Crystal  Symmetry  Theory  Bulk modulus [GPa]
CoPd$_{2}$Rh$_{3}$Ta$_{4}$Zn$_{12}$  I4/m, no. 87  ML-DFT (r2SCAN)  167
CO$_{6}$Si$_{4}$  F$\bar{4}$3m, no. 216  ML-r2SCAN+rVV10  116
MgRuB  Fddd  ML-DFT (r2SCAN)  162
Ga$_{2}$LaPd$_{6}$Si$_{4}$  P6$_{3}$/mmc, no. 194  ML-DFT (r2SCAN)  140
Ba$_{4}$CrFe$_{3}$O$_{12}$  Im$\bar{3}$m, no. 229  ML-r2SCAN+U  149
AsSn$_{3}$  Pmm2, no. 25  ML-r2SCAN+rVV10  57
BiO$_{6}$Tl$_{3}$  Ia$\bar{3}$, no. 206  ML-DFT (r2SCAN)  122
AlCaGe$_{2}$Sr$_{2}$  Ibam, no. 72  ML-DFT (r2SCAN)  38.0
HfPdTe$_{2}$  Pmna, no. 53  ML-r2SCAN+rVV10  34.9
Mn$_{2}$Sc$_{3}$V$_{3}$  R$\bar{3}$m, no. 166  ML-DFT (r2SCAN)  70
Sb$_{4}$Se$_{4}$Sr  P$\bar{3}$m1, no. 164  ML-r2SCAN+rVV10  33.8
Ca$_{3}$Mg  P4/mmm, no. 123  ML-DFT (r2SCAN)  20.7
SrLa11  P6/mmm  ML-DFT (r2SCAN)  22.2
Cs2La2GaCu5Au12  P1  ML-DFT (r2SCAN)  50.1
Eu$_{3}$Ru$_{7}$Sr$_{2}$  P$\bar{6}$2m, no. 189  ML-DFT (r2SCAN)  79
Co$_{3}$Ga$_{4}$La  P4/mmm, no. 123  ML-DFT (r2SCAN)  96